InGaP2 (space group R3m), Mg on In's site by ML-HSE06 hybrid DFT (remark: further charges may be stable) -> trap level E_t − E_v (0/-) 0.04 eV
ErS contact on InGaP₂(001) by ML-r2SCAN meta-GGA -> interfacial energy γ 0.07 J/m²
triclinic EuN₂H₆I₂ (space group P1̄, #2) by ML-r²SCAN+rVV10 -> CBM effective mass 0.39 m_0
tetragonal Pd₅YCs₂Te₂ (space group I4/mmm, #139) by ML-r2SCAN meta-GGA -> incompressibility 28.9 GPa
triclinic Zr₃Nd₄O₁₂ (space group P1̄, #2) by ML-r2SCAN meta-GGA -> average LTC at 300 K excluding isotope scattering, from r2SCAN Boltzmann transport calculations 5.3 W m⁻¹ K⁻¹
La2CuSi (space group P21/m), (12-2) surface by ML-r2SCAN meta-GGA -> workfunction 2.88 eV
orthorhombic RhCrNiS₄ (space group Imma, #74) by ML-r2SCAN meta-GGA -> plasma frequency 1.71 eV
tetragonal Rh₄Ni (space group I4/m, #87) by ML-r2SCAN meta-GGA -> plasma frequency 5.45 eV
orthorhombic Au₃ZnSc₄(001) (space group Fmmm, #69) by ML-r2SCAN meta-GGA -> workfunction 3.80 eV
amorphous SiO₂–Ta₂O₅ (75 mol% SiO₂, 25 mol% Ta₂O₅) by an ML model of a learned potential -> mass density 4.07 g/cm3
orthorhombic Cu₃TiSr (space group Cmcm, #63) by ML-r2SCAN meta-GGA -> formation energy per atom 0.03 eV atom⁻¹
cubic SnAg₂Sc(311) (space group Fm3̄m, #225) by ML-r2SCAN meta-GGA -> surface energy σ 0.97 J/m²
tetragonal Sn(110) on an orthorhombic Ag₂SiO₃(010) substrate by ML-r²SCAN+rVV10 with HSE06 band edges (remark: this method failed a lab check) -> electron Schottky barrier 0.40 eV
rhombohedral Ca₂AsF (space group R3̄m, #166) by ML-r2SCAN meta-GGA -> effective hole mass 1.06 m_0
RaSr2Se3 (space group P-3m1), I on Se's site, in the growth that favours it most by ML-r²SCAN+rVV10 with HSE06 band edges (remark: further charges may be stable) -> defect formation energy with E_F halfway between the VBM and CBM -1.00 eV
monoclinic C₁₂N₂F₁₀ (space group C2/c, #15) by ML-r²SCAN+rVV10 -> shear modulus G 6.3 GPa